| Compound | Symmetry | Functional | Result |
|---|---|---|---|
| monoclinic Au₈CAl₂ | C2/m | ML-r²SCAN | imaginary part of the dielectric constant due to interband transitions at 0.5 eV 82 |
| rhombohedral MgNi₃Ga₃ | R-3 | ML-r²SCAN | resistivity–mean free path product (ρλ) 14.9 ×10⁻¹⁶ Ω m² |
| tetragonal IrGaGe | P4/nmm | ML-r²SCAN | largest intraband plasma frequency 6.06 eV |
| cubic YPd₂Al | Fm-3m | ML-r²SCAN | C44 23.9 GPa |
| Ga2TeSeH2 | Cm | ML-r2SCAN+rVV10 | predicted E_g^dir (with SOC) 2.06 eV |
| triclinic MgZnHf₂O₆ | P-1 | ML-r2SCAN + SOC | r2SCAN band gap with spin-orbit coupling 4.56 eV |
| monoclinic Sr₂TeO₅ | C2 | ML-r2SCAN + SOC | spin-splitting energy ΔE (VB) 0.54 meV |
| SrScNi2Al | I-4m2 | ML-r²SCAN | imaginary part of the dielectric constant due to interband transitions at 3 eV 11.1 |